Estimates, from a fitted model

# ML-estimated electron affinity EA [electron volts]; ML-estimated volume per atom [Å³]; ML-estimated bulk modulus [gigapascals]; ML-estimated thermal expansion coefficient [ppm/K]; ML-estimated Debye temperature θ_D [K]
Eu<sub>3</sub>Na<sub>3</sub>O<sub>9</sub>Sc<sub>2</sub> = 3.2 13.6 100 11.2 410
Ge<sub>0.98</sub>Si<sub>0.02</sub>O<sub>2</sub> (space group P3<sub>1</sub>21) = 5.4 13.3 44 8.8 360
GeO (germanous oxide) (space group Pnma) = 3.6 15.0 44 13.9 350
Br<sub>3</sub>H<sub>6</sub>NOSn = 3.1 16.2 14 29.3 180
F<sub>3</sub>GeNRb<sub>6</sub>Sn = 1.0 29 20 30.8 170
BaErAg0.3Tl0.7S3 = 2.1 26 52 14.2 220
Ti2H5PbBrN6O = 3.7 12.4 33 17.7 270
Mg<sub>0.9</sub>Sn<sub>1.1</sub>N<sub>2</sub> = 3.9 12.9 140 6.4 510
Si0.7Sn0.3F4 (space group I-43m) = 3.3 14.2 15 22.6 270
K<sub>0.97</sub>Cs<sub>0.03</sub>Cl = 0.55 32 18 38.8 220
TeBr<sub>4</sub> (tellurium(IV) bromide) (space group Pbca) = 4.1 35 11 35.3 110
Zn0.97Sn1.03N2 = 4.8 13.5 140 5.3 450
Zn<sub>1.02</sub>Sn<sub>0.98</sub>N<sub>2</sub> (space group P6<sub>3</sub>mc) = 4.6 13.4 140 5.2 450
AlBa<sub>2</sub>Se<sub>5</sub>Y = 2.8 29 43 12.6 230
Zn<sub>0.99</sub>In<sub>0.01</sub>As<sub>0.01</sub>S<sub>0.99</sub> = 3.9 19.9 75 6.7 340
AlAs<sub>6</sub>In<sub>5</sub> = 4.6 27 62 5.3 260
BaCu<sub>2</sub>GaSe<sub>4</sub> = 3.5 25 49 12.7 230
Cu<sub>0.5</sub>GeNa<sub>0.04</sub>Pb<sub>1.71</sub>S<sub>4</sub> = 3.7 24 39 13.5 210
RbGa0.05Si0.95 = 1.6 35 16 32.4 180
In<sub>0.08</sub>Bi<sub>0.92</sub>I<sub>3</sub> = 3.8 43 11 27.9 110
SnH5CI1.36Br1.64N2 = 3.9 19.1 10 27.6 150
KEuCl3 = 2.5 31 24 26.0 200
BiBr<sub>2.55</sub>Cl<sub>0.45</sub> (space group C2/m) = 3.9 33 15 28.7 120
F<sub>5</sub>GeK = 2.3 14.9 21 25.3 260
LiHf<sub>1.9</sub>Zr<sub>0.1</sub>N<sub>3</sub> = 3.1 11.4 180 9.0 480
Ge<sub>3</sub>H<sub>10</sub>N<sub>2</sub>TeZn = 2.7 13.9 14 22.0 220
BaCu2GeTe4 = 4.1 30 36 14.0 190
Mg<sub>0.2</sub>Sr<sub>0.8</sub>Te (space group Fm-3m) = 2.5 34 38 15.7 210
InSBr (indium thiobromide) = 4.4 27 21 21.5 170
MgS<sub>4</sub>SnTl<sub>2</sub> = 4.0 25 27 11.8 180
Mn0.873Cu0.097S2 = 4.1 19.1 58 13.9 340